Surrogate-model predictions

monoclinic O2Zr, vacancy-assisted diffusion of substitutional Al on Zr sites, q = -5 / ML-estimated HSE06 / migration barrier 2.62 eV
4H-CSi, vacancy-assisted diffusion of substitutional N on Si sites, q = 0 / ML-r²SCAN / migration barrier 6.61 eV
wurtzite OZn, interstitial Ar (Ar_i) diffusion, q = 0 / ML-estimated r²SCAN / migration barrier 0.85 eV